Estimates, from a fitted model

Columns: ML-estimated modulus of elasticity [GPa]; ML-estimated bulk modulus K [GPa]
BaHf4CrN4 = 240 166
CuInSO = 85 87
RhGe2 = 154 151
Co2.72Mn0.28Ga = 179 172
Ti0.73Hf0.27N = 442 289
Ba3YYb3O9 = 149 112
Ta0.16Cr0.84C = 409 285
SnB2Mo5 = 317 247
Ba6RhS11 = 45.6 41.3
SbBCo2 = 199 175
Al0.64Ge0.16Co6.32W0.88 = 260 213
AuH6C4Si3 = 37.9 23.2
Ru5Yb = 231 212
Cu2Ga0.22Ge0.78Se3 [Imm2] = 60 53
InSbO4 (indium antimonate) = 229 194
Ni2TiZnGe2 = 183 142